At the ML-DFT-r2SCAN level, amorphous Fe0.72B0.19Co0.09 (remark: a learned potential made the glass; the modulus is about 15% above a fully relaxed glass's) shows a Young's modulus of 174 GPa.
At the ML-r2SCAN+rVV10 level, amorphous C0.86B0.07Fe0.07 (mass density 3.233 g cm⁻³) (remark: a learned potential made the glass) shows a Young's modulus of 673 GPa.
At the ML-DFT-r2SCAN level, amorphous B52Y28Ga20 (remark: a learned potential made the glass; the modulus is about 15% above a fully relaxed glass's) shows a Young's modulus of 113 GPa.
At the ML-DFT-r2SCAN level, amorphous W52Y26P14Al8 (remark: a learned potential made the glass; the modulus is about 15% above a fully relaxed glass's) shows a Young's modulus of 122 GPa.
According to ML-DFT-r2SCAN, amorphous Si58Ni28Y14 (remark: a learned potential made the glass; the modulus is about 15% above a fully relaxed glass's) has a Young's modulus of 122 GPa.
At the ML-r2SCAN+rVV10 level, amorphous Zr51Zn30Mg13Nb6 oxide (remark: a learned potential made the glass) shows a Young's modulus of 123 GPa.
At the ML-r2SCAN+rVV10 level, amorphous silicon aluminum oxynitride (Si0.93Al0.07O1.003N0.641) (remark: a learned potential made the glass) shows a Young's modulus of 141 GPa.
At the ML-r2SCAN+rVV10 level, amorphous Hf0.83B0.17O1.92 (remark: a learned potential made the glass) shows a Young's modulus of 139 GPa.